(100)-oriented PdNi2Sn surface in Fm-3m, #225; ML-DFT-r2SCAN; WF: 4.52 eV
(001)-oriented Y5O6 surface in P4/mmm, #123; ML-DFT-r2SCAN; WF: 2.93 eV